1. cubic YFeSiNi$_3$Bi (F-43m, #216): ML-r2SCAN, quasi-harmonic to first order direction-averaged linear expansion coefficient α$_L$(300 K) computed with the r2SCAN functional 14.1 ppm/K
2. NiV4S8 (C2/m): ML-r2SCAN+rVV10 average linear thermal expansion coefficient at 300 K 12.6 ppm/K
3. tetragonal Hf$_6$Zr$_5$Ga$_2$Ni$_5$Rh$_2$ (P4/mmm, #123): ML-r2SCAN, quasi-harmonic to first order direction-averaged linear expansion coefficient α$_L$(300 K) computed with the r2SCAN functional 9.0 ppm/K
4. triclinic Cs$_2$UOBr$_5$ (P-1, #2): ML-r²SCAN average linear thermal expansion coefficient at 300 K 30.1 ppm/K
5. orthorhombic LiMg$_4$Ge$_4$P$_7$ (Pmn2$_1$, #31): ML-r2SCAN, quasi-harmonic to first order direction-averaged linear expansion coefficient α$_L$(300 K) computed with the r2SCAN functional 8.2 ppm/K
6. hexagonal Ti$_3$AlIr$_8$ (P6/mmm, #191): ML-r2SCAN, quasi-harmonic to first order direction-averaged linear expansion coefficient α$_L$(300 K) computed with the r2SCAN functional 7.5 ppm/K
7. orthorhombic CaVO$_3$ (Cmcm, #63): ML-r2SCAN, quasi-harmonic to first order direction-averaged linear expansion coefficient α$_L$(300 K) computed with the r2SCAN functional 5.2 ppm/K
8. orthorhombic MgSiP$_2$ (Amm2, #38): ML-r²SCAN average linear thermal expansion coefficient at 300 K 4.5 ppm/K
9. rhombohedral Hf$_4$Sc$_2$Al$_3$In$_2$B$_3$ (R3m, #160): ML-r2SCAN, quasi-harmonic to first order direction-averaged linear expansion coefficient α$_L$(300 K) computed with the r2SCAN functional 8.9 ppm/K
10. Ta2NiAu (P4mm): ML-r2SCAN+rVV10, quasi-harmonic to first order direction-averaged linear expansion coefficient α$_L$(300 K) computed with the r2SCAN functional 7.9 ppm/K
11. rhombohedral Y$_2$Ag$_4$PtW (R3m, #160): ML-r²SCAN average linear thermal expansion coefficient at 300 K 12.8 ppm/K
12. ZnPt(BO3)2 (R-3): ML-r2SCAN, quasi-harmonic to first order direction-averaged linear expansion coefficient α$_L$(300 K) computed with the r2SCAN functional 6.1 ppm/K